Surrogate-model predictions

{"formula": "RhSi(110) on PbTe(100)", "xc": "ML-r²SCAN+rVV10", "remark": "this method failed a lab check: work of separation", "interfacial work of separation [J m-2]": 0.9}
{"formula": "Ti-ended Ti₂GaC(0001) with a Be(0001) overlayer", "xc": "ML-r²SCAN+rVV10", "remark": "this method has passed no lab check, and failed one on pairs that react", "interfacial work of separation [J m-2]": 4.38}
{"formula": "Pb(111) on SrF2(110) (fluorite structure)", "xc": "ML-r²SCAN+rVV10", "remark": "this method failed a lab check: a work of adhesion's change between two substrates", "interfacial work of separation [J m-2]": 0.33}
{"formula": "HfSi(001) on ZrSe₃(001)", "xc": "ML-r²SCAN+rVV10", "remark": "this method failed a lab check: work of separation", "interfacial work of separation [J m-2]": 1.07}
{"formula": "CrB(111) on YB₂(10-11)", "xc": "ML-r²SCAN+rVV10", "interfacial work of separation [J m-2]": 3.23}
{"formula": "Ru(0001) on HfB₂(10-11)", "xc": "ML-r²SCAN+rVV10", "interfacial work of separation [J m-2]": 4.57}
{"formula": "Co₂Si(001) on Cs(110)", "xc": "ML-r²SCAN+rVV10", "interfacial work of separation [J m-2]": 1.01}
{"formula": "Pnma IrSi(101) on P63/mmc InGaO3(0001)", "xc": "ML-r²SCAN+rVV10", "remark": "this method failed a lab check: work of separation", "interfacial work of separation [J m-2]": 2.02}
{"formula": "Nb₂AlC(0001) on Cu₂MgSiSe₄(110)", "xc": "ML-r²SCAN+rVV10", "remark": "this method failed a lab check: work of separation", "interfacial work of separation [J m-2]": 2.44}
{"formula": "TiB₂(10-12) on Lu(10-10)", "xc": "ML-r²SCAN+rVV10", "interfacial work of separation [J m-2]": 4.38}
{"formula": "hexagonal YSi₂(11-20) on CaMg₂Sb₂(0001)", "xc": "ML-r²SCAN+rVV10", "remark": "this method failed a lab check: work of separation", "interfacial work of separation [J m-2]": 0.92}
{"formula": "VB₂(10-12) on CuCrO₂(1-102)", "xc": "ML-r²SCAN+rVV10", "remark": "this method failed a lab check: work of separation", "interfacial work of separation [J m-2]": 3.01}
{"formula": "CuSe₂(101) on NaF(100)", "xc": "ML-r²SCAN+rVV10", "remark": "this method failed a lab check: work of separation", "interfacial work of separation [J m-2]": 0.25}
{"formula": "Y-ended YB₂(0001) with a CuAu(101) overlayer", "xc": "ML-r²SCAN+rVV10", "remark": "this method has passed no lab check, and failed one on pairs that react", "interfacial work of separation [J m-2]": 3}
{"formula": "Pt(111) on CoSi2(110) (fluorite structure)", "xc": "ML-r²SCAN+rVV10", "remark": "this method has passed no lab check, and failed one on pairs that react", "interfacial work of separation [J m-2]": 4.44}
{"formula": "SrH₂(001) on Ca₂SnO₄(010)", "xc": "ML-r²SCAN+rVV10", "interfacial work of separation [J m-2]": 1.33}
{"formula": "Pnnm FeSe2(101) on P4/nmm AgLaOS(102)", "xc": "ML-r²SCAN+rVV10", "interfacial work of separation [J m-2]": 0.82}
{"formula": "Rh(111) on SrMg₂Bi₂(10-11)", "xc": "ML-r²SCAN+rVV10", "remark": "this method failed a lab check: work of separation", "interfacial work of separation [J m-2]": 1.94}
{"formula": "VTc(111) on hexagonal CdSe(0001)A", "xc": "ML-r²SCAN+rVV10", "remark": "this method failed a lab check: work of separation", "interfacial work of separation [J m-2]": 2.37}
{"formula": "MoN(10-10) on Zr₃Te(110)", "xc": "ML-r²SCAN+rVV10", "interfacial work of separation [J m-2]": 4.55}
{"formula": "BaNbO₃(111) on Cr₂O₃(0001)", "xc": "ML-r²SCAN+rVV10", "remark": "this method failed a lab check: work of separation", "interfacial work of separation [J m-2]": 3.25}
{"formula": "Pa-3 PdSb2(110) on P-3m1 PtSe2(0001)", "xc": "ML-r²SCAN+rVV10", "interfacial work of separation [J m-2]": 0.7}
{"formula": "BaAg₅(0001) on MgNb₂O₆(100)", "xc": "ML-r²SCAN+rVV10", "remark": "this method failed a lab check: work of separation", "interfacial work of separation [J m-2]": 1.81}
{"formula": "cubic LaAlO₃(100) on PrAlO₃(01-12)", "xc": "ML-r²SCAN+rVV10", "interfacial work of separation [J m-2]": 2.35}
{"formula": "NbP(001) on LuN(100)", "xc": "ML-r²SCAN+rVV10", "remark": "this method failed a lab check: work of separation", "interfacial work of separation [J m-2]": 4.2}
{"formula": "Fm-3m VH2(110) on F-43m GaAs(110)", "xc": "ML-r²SCAN+rVV10", "remark": "this method failed a lab check: work of separation", "interfacial work of separation [J m-2]": 1.52}
{"formula": "Pm-3n Cr3Si(111) on Fm-3m KCl(100)", "xc": "ML-r²SCAN+rVV10", "remark": "this method failed a lab check: work of separation", "interfacial work of separation [J m-2]": 0.53}
{"formula": "YbHg(110) on Ti₂C(100)", "xc": "ML-r²SCAN+rVV10", "interfacial work of separation [J m-2]": 2.18}
{"formula": "TaB₂(10-11) on V₈N(110)", "xc": "ML-r²SCAN+rVV10", "interfacial work of separation [J m-2]": 4.61}
{"formula": "Rh(111) on Ti₂AlC(0001)", "xc": "ML-r²SCAN+rVV10", "interfacial work of separation [J m-2]": 6.05}
{"formula": "CoPt(100) on TaRuSb(110)", "xc": "ML-r²SCAN+rVV10", "remark": "this method failed a lab check: work of separation", "interfacial work of separation [J m-2]": 3.81}
{"formula": "NbSi₂(11−21) with a Ni(001) overlayer", "xc": "ML-r²SCAN+rVV10", "remark": "this method has passed no lab check, and failed one on pairs that react", "interfacial work of separation [J m-2]": 4.64}